Calculated results with some random noise added

monoclinic gallium oxide, complex formed by substitutional Mg on the Ga site and substitutional N on the O site (MgGa–NO)
functional: approximate HSE
association energy (positive if bound) for Mg_Ga′ + N_O× → (Mg_Ga–N_O)′: -0.39 eV

2H-tungsten diselenide, complex formed by a vacant Se site and interstitial H (Va_Se–H_i)
functional: approximate HSE
association energy (positive if bound) for Va_Se′ + H_i× → (Va_Se–H_i)′: 1.62 eV